# Predictions of a model fitted to DFT for materials that may not exist

We ran ML-r2SCAN+rVV10 on Fr2HgBi (F222, No. 22) and found that its VB1–VB2 splitting is 0.24 eV.

When C18H17ClO2Bi (P-1, No. 2) is calculated with ML-r2SCAN+rVV10, the VB1–VB2 splitting is 0.08 eV.

We ran ML-r2SCAN on Tl4Hf5O12 (P-3m1, No. 164) and found that its VB1–VB2 splitting is 0.26 eV.

We ran ML-r2SCAN on lanthanum oxyselenide (P-3m1, No. 164) and found that its VB1–VB2 splitting is 0.00 eV.

We ran ML-r2SCAN+rVV10 on KBaCdPTe (Cmc21, No. 36) and found that its VB1–VB2 splitting is 0.05 eV.

When Ca3Ce2ThP6 (C2/m, No. 12) is calculated with ML-r2SCAN+rVV10, the VB1–VB2 splitting is 0.00 eV.

We ran ML-r2SCAN+rVV10 on Y3Lu3As2S12 (P21/m, No. 11) and found that its VB1–VB2 splitting is 0.07 eV.

When CsRbTe (P4/nmm) is calculated with ML-r2SCAN+rVV10, the VB1–VB2 splitting is 0.00 eV.

We ran ML-r2SCAN on strontium metaniobate (C2/m, No. 12) and found that its VB1–VB2 splitting is 0.08 eV.

When (NF4)(GaF4) (Pbcm, No. 57) is calculated with ML-r2SCAN+rVV10, the VB1–VB2 splitting is 0.00 eV.

When BiAlTiO5 (C2/c, No. 15) is calculated with ML-r2SCAN, the VB1–VB2 splitting is 0.51 eV.

When Ba8As3NBr4 (R-3m, No. 166) is calculated with ML-r2SCAN+rVV10, the VB1–VB2 splitting is 0.00 eV.

We ran ML-r2SCAN+rVV10 on C14H18N4O3 (P-1) and found that its VB1–VB2 splitting is 0.04 eV.

When NaLiCdF4 (Imma, No. 74) is calculated with ML-r2SCAN, the VB1–VB2 splitting is 0.01 eV.

When ZnInAlS2Se2 (R-3m, No. 166) is calculated with ML-r2SCAN+rVV10, the VB1–VB2 splitting is 0.00 eV.

We ran ML-r2SCAN on NaAg2AsS4 (I-42m) and found that its VB1–VB2 splitting is 0.34 eV.

We ran ML-r2SCAN+rVV10 on Ca6UBiCl6 (Pm-3m) and found that its VB1–VB2 splitting is 0.00 eV.

We ran ML-r2SCAN on Ag2OsF6 (P21/c, No. 14) and found that its VB1–VB2 splitting is 0.01 eV.

We ran ML-r2SCAN on Pb(SeCN)Cl (Pnma) and found that its VB1–VB2 splitting is 0.00 eV.

When Ge18H34N4O6 (I23, No. 197) is calculated with ML-r2SCAN+rVV10, the VB1–VB2 splitting is 0.02 eV.

We ran ML-r2SCAN on Hg3AlLu9O18 (P63/m) and found that its VB1–VB2 splitting is 0.00 eV.

We ran ML-r2SCAN on SrScCrF8 (P3, No. 143) and found that its VB1–VB2 splitting is 0.00 eV.

We ran ML-r2SCAN on Ge3Pb2S5O5 (C2/c, No. 15) and found that its VB1–VB2 splitting is 0.00 eV.

We ran ML-r2SCAN on Na20Ti2FeO16 (R-3, No. 148) and found that its VB1–VB2 splitting is 0.16 eV.

When BeC4N6 (Pnma, No. 62) is calculated with ML-r2SCAN+rVV10, the VB1–VB2 splitting is 0.00 eV.

When RbLa3PdO6 (P-4n2, No. 118) is calculated with ML-r2SCAN, the VB1–VB2 splitting is 0.00 eV.

When Na2UO2S2 (C2/m, No. 12) is calculated with ML-r2SCAN, the VB1–VB2 splitting is 0.21 eV.

When Na4AlTeH5 (P31m, No. 157) is calculated with ML-r2SCAN, the VB1–VB2 splitting is 0.01 eV.

When dibromogermane (C2/m, No. 12) is calculated with ML-r2SCAN+rVV10, the VB1–VB2 splitting is 0.70 eV.

We ran ML-r2SCAN on K2Zn(CO3)2 (C2/m, No. 12) and found that its VB1–VB2 splitting is 0.17 eV.

We ran ML-r2SCAN+rVV10 on O12H10Br3N2Sb (P-1, No. 2) and found that its VB1–VB2 splitting is 0.01 eV.

When PaO2Br (Cmcm, No. 63) is calculated with ML-r2SCAN+rVV10, the VB1–VB2 splitting is 0.03 eV.